| crystal | space group | functional | bulk elastic modulus [GPa] |
|---|---|---|---|
| CsCrO3Cl | P2_1/c | ML-r2SCAN+rVV10 | 17 |
| ordered TiAl0.2Ga0.8 | P4/mmm | ML-r2SCAN | 124 |
| Mn8RuPt7 | I4/mmm | ML-r2SCAN | 178 |
| C5H6O2N2 | Cmcm | ML-r2SCAN+rVV10 | 16 |
| Ru2GaO6 | C2/m | ML-r2SCAN+rVV10 | 206 |
| Mg4Cu2Po2TeSe2 | P-1 | ML-r2SCAN | 48 |
| ScTi2ZnIn | Pmm2 | ML-r2SCAN | 92 |
| SnGeSe3 | C2/m | ML-r2SCAN | 17 |